formula & symmetry & functional & result \\
\hline
trigonal NaRhTe$_{2}$ & P$\bar{3}$m1 & ML-r²SCAN & m$_{h}$* 0.90 m_0 \\
monoclinic SrCa$_{2}$Mg$_{3}$Ti$_{6}$O$_{18}$ & C2/c & ML-r²SCAN & m$_{h}$* 4.6 m_0 \\
monoclinic Y$_{2}$NBr$_{3}$ & C2/m & an ML model of a calculation of effective masses (r2SCAN on HSE06's structure, without spin-orbit coupling) & mean hole effective mass m$_{h}$* 2.63 m_0 \\
triclinic CaGa$_{2}$TeS$_{3}$ & P1 & ML-r2SCAN+rVV10 & m$_{h}$* 1.02 m_0 \\
orthorhombic BeH$_{2}$ & Ibam & ML-r²SCAN & m$_{h}$* 1.41 m_0 \\
ZnGa2SnP4 & P-42m & ML-HSE06 with spin-orbit coupling where it matters, averaged at 300 K, over all directions & average hole effective mass (HSE06) 0.44 m_0 \\
rhombohedral Y$_{3}$LuO$_{6}$ & R$\bar{3}$ & ML-r²SCAN & m$_{h}$* 4.7 m_0 \\
Ca10(PO4)6S & P-3 & ML-r²SCAN & m$_{h}$* 19.2 m_0 \\
Na2SrGa2Ge2O9 & C2/m & ML-r²SCAN & m$_{h}$* 5.6 m_0 \\
orthorhombic LiCuMnCl$_{4}$ & Imma & ML-r2SCAN+U & m$_{h}$* 5.1 m_0 \\
monoclinic SiTe$_{3}$ & Cc & ML-r2SCAN+rVV10 & m$_{h}$* 0.81 m_0 \\
hexagonal CeInHSe$_{3}$ & P$\bar{6}$ & ML-r2SCAN+rVV10 & m$_{h}$* 2.29 m_0 \\